Estimated by a model fitted to DFT

compound & symmetry & case & functional & remark & result \\
\hline
ferroelectric orthorhombic HfO2 & - & nearest-neighbor pair of N replacing an O atom and K substituting for Hf & surrogate HSE06 & shallow levels aren't counted & thermodynamic charge transition level (0/-1) from the valence band 2.44 eV \\
Al2O3 & R-3c & interstitial Te atom with charge +2, corundum & ML-predicted HSE06 & - & migration barrier 2.36 eV \\
zinc-blende AlAs & - & Ta_int^+3 & ML-predicted HSE06 & - & energy barrier for diffusion (excluding formation) 1.74 eV \\
periclase (MgO) & - & single Mg vacancy paired with Nb on the Mg sublattice at nearest-neighbour distance & estimated HSE06 & shallow levels aren't counted & 0/-1 ionization level above the VBM 4.55 eV \\